1. Ga7H5AlCl2S2 (space group P-1): ML-r2SCAN+rVV10 electron effective mass m* 0.6 m_e
2. Ta4Zn2Bi4B6O27 (space group P-1): ML-DFT (r2SCAN) electron effective mass m* 2.2 m_e
3. In8As7NS32 (space group P-4): ML-r2SCAN+rVV10 electron effective mass m* 2.3 m_e
4. C11H6ClO3V (space group P-1): ML-r2SCAN+rVV10 electron effective mass m* 11 m_e
5. Lu2Zr2SnPbSe9 (space group P1): ML-r2SCAN+rVV10, without spin-orbit coupling, over all directions electron effective mass m* 1.0 m_e
6. LiGeIClF (space group Cm): ML-r2SCAN+rVV10 electron effective mass m* 0.6 m_e
7. RbNi(SeS4)2 (space group P-1): ML-r2SCAN+U electron effective mass m* 4 m_e
8. GaAsS4 (space group I-4): ML-HSE06 with spin-orbit coupling where it matters, over all directions electron effective mass m* 0.8 m_e
9. CsK2TaS4 (space group I-42m): ML-r2SCAN+rVV10 electron effective mass m* 1.2 m_e
10. Cd2LuGa3O8 (space group Pn-3m): ML-DFT (r2SCAN) electron effective mass m* 0.3 m_e
11. Fr3Hg2F7 (space group I4/mmm): ML-DFT (r2SCAN) electron effective mass m* 0.5 m_e
12. C14H14O3 (space group P21): ML-r2SCAN+rVV10 electron effective mass m* 8 m_e
13. TlHSeS4 (space group Pnma): ML-DFT (r2SCAN) electron effective mass m* 0.7 m_e
14. LiBe2AsH2 (space group P21/m): ML-DFT (r2SCAN) electron effective mass m* 0.6 m_e
15. Ag2CdSBr2 (space group Cmc21): ML-r2SCAN+rVV10 electron effective mass m* 0.25 m_e
16. Sm7V3O18 (space group P1): ML-DFT (r2SCAN) electron effective mass m* 18 m_e
17. CdZnGa4Se4S4 (space group P-42m): ML-DFT (r2SCAN) electron effective mass m* 0.20 m_e
18. FrGa2Sn2Br2F5 (space group C2): ML-r2SCAN+rVV10 electron effective mass m* 0.8 m_e
19. KCa2PaGaF12 (space group Cm): ML-DFT (r2SCAN) electron effective mass m* 17 m_e
20. Sr3ZrBi3 (space group P213): ML-r2SCAN+rVV10 electron effective mass m* 2.6 m_e
21. KSnAsO5 (space group Pbam): ML-r2SCAN+rVV10 electron effective mass m* 0.4 m_e
22. Hf2ZrO6 (space group C2/m): ML-r2SCAN, without spin-orbit coupling, over all directions electron effective mass m* 1.1 m_e
23. Al8Ge7PbO28 (space group C2/m): ML-DFT (r2SCAN) electron effective mass m* 0.5 m_e
24. Al5SnAs3Te (space group Cm): ML-r2SCAN+rVV10, without spin-orbit coupling, over all directions electron effective mass m* 0.4 m_e
25. Zn2MnWO6 (space group R3): ML-r2SCAN+U electron effective mass m* 2.1 m_e
26. Si22H28N6O8Zn (space group P21): ML-r2SCAN+rVV10 electron effective mass m* 4 m_e
27. K6HF5 (space group C2/m): ML-DFT (r2SCAN) electron effective mass m* 1.3 m_e
28. La2CoAlO6 (space group R-3): ML-r2SCAN, without spin-orbit coupling, over all directions electron effective mass m* 1.1 m_e
29. C4H8N2Te4 (space group Pbca): ML-r2SCAN+rVV10 electron effective mass m* 0.8 m_e
30. ordered K0.5Na0.5MgCoF6 (space group P4mm): ML-DFT (r2SCAN) electron effective mass m* 44 m_e
31. BaLaAlTiO6 (space group R3): ML-DFT (r2SCAN) electron effective mass m* 2.3 m_e
32. CsBr4 (space group P-1): ML-r2SCAN+rVV10 electron effective mass m* 2.3 m_e